ML estimates for known or invented materials (not calculations)

formula, symmetry, functional, electron effective mass m* [mₑ]
In5As3Te3, Pmm2, ML-r2SCAN+rVV10, 0.07
RbZnF3, Pm-3m, ML-DFT (r2SCAN), 0.5